- (010)-oriented Ag2 Be1 F4 surface (No. 63): ML-r2SCAN meta-GGA IP 6.69 eV
- (001)-oriented Bi2 Cr3 Cs1 S8 surface (No. 12): ML-r2SCAN meta-GGA IP 2.81 eV
- (10-11)-oriented Bi2 Br3 I6 Rb3 surface (No. 164): ML-r2SCAN meta-GGA IP 6.21 eV
- (100)-oriented Na1 P1 S4 Zn1 surface (No. 82): ML-r2SCAN+rVV10 IP 6.45 eV
- (0001)-oriented As1 Cd4 P2 Rb1 surface (No. 166): ML-r2SCAN+rVV10 IP 1.63 eV
- (010)-oriented Mg3 O8 P2 surface (No. 64): ML-r2SCAN+rVV10 IP 6.73 eV
- (1-10)-oriented Mg3 N3 Sc1 surface (No. 1): ML-r2SCAN meta-GGA IP 3.64 eV
- CaTiN2 (P2/c), (10-1) surface: ML-r2SCAN meta-GGA IP 3.54 eV
- (10-1)-oriented N3 P1 Zn2 surface (No. 12): ML-r2SCAN+rVV10 IP 5.16 eV
- SrAg2SnSe4 (I222), (010) surface: ML-r2SCAN meta-GGA IP 5.40 eV
- (01-11)-oriented Np2 O6 Sr1 surface (No. 147): ML-r2SCAN meta-GGA IP 5.05 eV
- (31-42)-oriented Cu7 In6 Nd1 O14 surface (No. 148): ML-r2SCAN meta-GGA (remark: 4f levels left out) IP 4.75 eV
- Mg6SiO8 (Fm-3m), (111) surface: ML-r2SCAN meta-GGA IP 4.51 eV
- (11-1)-oriented Cr6 O25 Sb8 surface (No. 2): ML-r2SCAN+U+rVV10 IP 5.36 eV
- Sr2NiHfS5 (Cmc21), (110) surface: ML-r2SCAN+rVV10 IP 5.13 eV
- (30-1)-oriented Al2 Ga2 Ge1 Sb2 Te1 surface (No. 5): ML-r2SCAN+rVV10 IP 4.94 eV